Approximate values from a learned model for real and hypothetical materials (not first-principles results)

## Al1 Mo4 S8 (space group F$\bar{4}$3m)
ML-DFT-r2SCAN results
electron effective mass m*: 9 m0

## Al1 O3 Sb1 (space group Cc)
ML-r2SCAN+rVV10 results
electron effective mass m*: 0.8 m0

## Cd5 Li2 O10 (space group P$\bar{1}$)
ML-r2SCAN+U results
electron effective mass m*: 0.9 m0

## Pt1 Sb4 Si4 Te11 (space group P1)
ML-r2SCAN+rVV10 results
electron effective mass m*: 0.4 m0

## C$_{13}$H$_{20}$N$_{2}$O (prilocaine) (space group P$\bar{1}$)
ML-r2SCAN+rVV10 results
electron effective mass m*: 6 m0

## Ba3YSc3Mo4O18 (space group C2)
ML-r2SCAN+U results
electron effective mass m*: 2.5 m0

## B3 H12 Sc1 (space group Fm$\bar{3}$c)
ML-DFT-r2SCAN results
electron effective mass m*: 1.3 m0

## Al1 O6 Sb1 Sn1 (space group P$\bar{3}$1c)
ML-DFT-r2SCAN results
electron effective mass m*: 0.3 m0

## Na3Ga2Cu3F16 (space group P21)
ML-r2SCAN+U results
electron effective mass m*: 14 m0

## Cu2 O3 Pb1 (space group C2/c)
ML-r2SCAN+U results
electron effective mass m*: 1.2 m0

## Ca1 F6 Ir1 (space group Fm$\bar{3}$m)
ML-DFT-r2SCAN results
electron effective mass m*: 10 m0

## Cl3 Cs2 Li1 (space group C2/c)
ML-r2SCAN+rVV10 results
electron effective mass m*: 0.4 m0

## RaAg4Se3 (space group Cmcm)
ML-DFT-r2SCAN results
electron effective mass m*: 0.17 m0

## ordered Ba$_{0.5}$Ca$_{0.5}$RuO$_{4}$ (space group R$\bar{3}$)
ML-DFT-r2SCAN results
electron effective mass m*: 12 m0

## Ba3Fe10MnO20 (space group C2/m)
ML-r2SCAN+U results
electron effective mass m*: 7 m0

## Ag1 Ca1 F6 (space group P$\bar{1}$)
ML-DFT-r2SCAN results
electron effective mass m*: 9 m0

## Ba2 C6 Ca1 N6 O6 (space group R$\bar{3}$)
ML-DFT-r2SCAN results
electron effective mass m*: 3 m0

## Ba3P2IrPtO12 (space group C2/m)
ML-DFT-r2SCAN results
electron effective mass m*: 17 m0

## BaScSe3 (space group C2/m)
ML-r2SCAN+rVV10 results
electron effective mass m*: 0.7 m0

## C5H5NO4S (space group P212121)
ML-r2SCAN+rVV10 results
electron effective mass m*: 6 m0

## Li2RbScO3 (space group C2/m)
ML-r2SCAN+rVV10 results
electron effective mass m*: 1.1 m0

## I2 O15 S4 (space group P1)
ML-r2SCAN+rVV10 results
electron effective mass m*: 3 m0

## Gd1 O24 Y15 (space group P1)
ML-DFT-r2SCAN results
electron effective mass m*: 0.6 m0

## F3 O2 Se1 (space group Pc)
ML-r2SCAN+rVV10 results
electron effective mass m*: 6 m0

## Ba1 Br4 F4 Pb2 (space group C2/m)
ML-DFT-r2SCAN results
electron effective mass m*: 1.0 m0

## Al1 Cl8 Ta1 (space group Cmcm)
ML-r2SCAN+rVV10 results
electron effective mass m*: 7 m0

## Cs3 I9 Rh1 Y1 (space group R$\bar{3}$c)
ML-DFT-r2SCAN results
electron effective mass m*: 1.9 m0

## VSe (vanadium monoselenide) (space group P6$_{3}$/mmc)
ML-r2SCAN+rVV10 results
electron effective mass m*: 1.7 m0

## C$_{13}$H$_{21}$BrCl$_{2}$O (space group P$\bar{3}$)
ML-r2SCAN+rVV10 results
electron effective mass m*: 5 m0

## Ca3NbBO10 (space group P-1)
ML-DFT-r2SCAN results
electron effective mass m*: 5 m0

## Rb2HfSeO2 (space group Cmcm)
ML-r2SCAN+rVV10 results
electron effective mass m*: 0.5 m0

## ZnIn$_{2}$O$_{4}$ (zinc indate) (space group R3m)
ML-DFT-r2SCAN results
electron effective mass m*: 0.21 m0